## BaO₂H₂(001) (P2₁/c) with a Xe(110) (Fm-3m) overlayer
ML-r²SCAN+rVV10 results
remark: this method failed a lab check
work of separation: 0.1 J/m²

## BeS(110) (F-43m) with a Pd₇Se₄(100) (P2₁2₁2) overlayer
ML-r²SCAN+rVV10 results
remark: this method failed a lab check
work of separation: 0.8 J/m²

## BN(110) (F-43m) with a RbCaF₃(100) (Pm-3m) overlayer
ML-r²SCAN+rVV10 results
remark: this method failed a lab check
work of separation: 0.9 J/m²

## P63/mmc Pt2Si3(0001) on I41/amd Mo2N(001)
ML-r²SCAN+rVV10 results
remark: this method failed a lab check
work of separation: 3.0 J/m²

## SrCaGe(001) (Pnma) with a Ca₄As₂O(001) (I4/mmm) overlayer
ML-r²SCAN+rVV10 results
remark: this method failed a lab check
work of separation: 1.0 J/m²

## BAs(110) (F-43m) with a WC(10-11) (P-6m2) overlayer
ML-r²SCAN+rVV10 results
remark: this method failed a lab check
work of separation: 2.8 J/m²

## AlN(10-10) (P6₃mc) with an Ag₂SiS₃(10-1) (P2₁/c) overlayer
ML-r²SCAN+rVV10 results
remark: this method failed a lab check
work of separation: 1.2 J/m²

## Ca₄P₂O(001) (I4/mmm) with a Ti₂O(0001) (P-3m1) overlayer
ML-r²SCAN+rVV10 results
remark: this method failed a lab check
work of separation: 1.6 J/m²

## Ga₂O₃(01-12) (R-3c) with a RbErO₂(10-14) (R-3m) overlayer
ML-r²SCAN+rVV10 results
remark: this method failed a lab check
work of separation: 1.4 J/m²

## BiI₃(01-12) (R-3) with a PbF₂(110) (Fm-3m) overlayer
ML-r²SCAN+rVV10 results
remark: this method failed a lab check
work of separation: 0.3 J/m²

## CdTe(110) (F-43m) with a NbRu(101) (P4/mmm) overlayer
ML-r²SCAN+rVV10 results
remark: this method failed a lab check
work of separation: 1.7 J/m²

## C2/c LaNbO4(010) on P212121 BaGeO3(001)
ML-r²SCAN+rVV10 results
remark: this method failed a lab check
work of separation: 0.9 J/m²

## ZrSiO₄(100) (I4₁/amd) with a B₆As(10-11) (R-3m) overlayer
ML-r²SCAN+rVV10 results
remark: this method failed a lab check
work of separation: 1.4 J/m²

## Fm-3m KBr(100) on Im-3m Nb(110)
ML-r²SCAN+rVV10 results
remark: this method failed a lab check
work of separation: 0.6 J/m²

## ZnSe₂(100) (Pa-3) with a KF(100) (Fm-3m) overlayer
ML-r²SCAN+rVV10 results
remark: this method failed a lab check
work of separation: 0.2 J/m²

## NiSi(011) (Pnma) with a ZrTe₅(021) (Cmcm) overlayer
ML-r²SCAN+rVV10 results
remark: this method failed a lab check
work of separation: 1.0 J/m²